ML-r²SCAN gives anti-La2O3-type Mg3Sb2 a mean lattice thermal conductivity with one isotope of each element at 300 K by the Boltzmann equation in r2SCAN of 1.45 W/(m K).
ML-r2SCAN+rVV10 gives C12H12BrKO2 (P-1, #2) a mean electron effective mass of 5.8 m_e.
ML-r2SCANh predicts that Ni8ZrTi7O24 (R3) has an electronic permittivity of 5.37.
ML-r²SCAN gives an AsCuTe3(110) slab (Cmc21, #36) an adsorption energy of O by r2SCAN of 1.41 eV.